A fitted model's guesses:

## LiTa3O8 (010) (C2/c) covered by BaBr2 (100) (Pnma)
ML-r2SCAN+rVV10 with HSE06 band edges results
valence band offset E_v(BaBr2) − E_v(LiTa3O8): 1.21 eV

## YF3 (010) (Pnma) covered by RuSb2 (101) (Pnnm)
ML-r2SCAN+rVV10 with HSE06 band edges results
valence band offset E_v(RuSb2) − E_v(YF3): 6.09 eV

## BaSnO3 (100) (Pm-3m) covered by CuInSe2 (101) (I-42d)
ML-r2SCAN+rVV10 with HSE06 band edges results
valence band offset E_v(CuInSe2) − E_v(BaSnO3): 2.04 eV

## Ge (100) (Fd-3m) covered by MnTiO3 (0001) (R-3), fit 2
ML-r2SCAN+rVV10 with HSE06 band edges results
valence band offset E_v(MnTiO3) − E_v(Ge): -2.12 eV